Formula  Symmetry  System  Theory  Result
NaNb(BO3)2  R-3  -  ML-r2SCAN shifted to the HSE06 gap  ordinary-ray index of refraction at a wavelength of 589 nm 1.96
YMnCuP2  I-4m2  -  ML-DFT (r2SCAN)  saturation magnetisation μ_0M_s 0.064 T
Im-3m W(100) on R-3c InF3(0001)  -  -  ML-r2SCAN+rVV10  shortest nearest-neighbor distance across the interface 2.01 angstrom
ScCoBC  P4/nmm  -  ML-DFT (r2SCAN)  imaginary dielectric function ε2 (interband only) at 0.5 eV 38.1
TaNi4Zn3  C2/m  -  ML-DFT (r2SCAN)  saturation magnetisation μ_0M_s 0.043 T
C22H32F12N8P2Pd  P-1  -  ML-r2SCAN+rVV10  pressure coefficient of the band gap dE_g/dP -44 meV/GPa
Na3Be3P11  P21/c  T/K = 300  ML-DFT (r2SCAN)  Γ_4ph as a percentage of Γ_total for heat-carrying phonons 17.5
K3Rb6Cr3Br2O12F  R3c  -  ML-DFT (r2SCAN)  predicted Eg^dir 2.88 eV